Neural-network predictions for possibly hypothetical materials (not first-principles results)

[ML-DD-RSH-CAM] CdInAsTe (space group R3m, No. 160), Cd-site Li (remark: further charges may be stable): transition level below conduction band (0/-1) = 0.7 eV
[ML-r2SCAN+rVV10 with HSE06 band edges] Ba5Sb4 (space group Cmce), Sn on Sb's site (remark: further charges may be stable): transition level below conduction band (0/-1) = 0.5 eV
[ML-DD-RSH-CAM] CuSeO3 (space group P-1, No. 2), O-site Cl (remark: further charges may be stable): transition level below conduction band (0/-1) = 1.3 eV
[ML-HSE06] Al2SiO5 (space group Pnnm), As on Si's site (remark: further charges may be stable): transition level below conduction band (0/-1) = 2.7 eV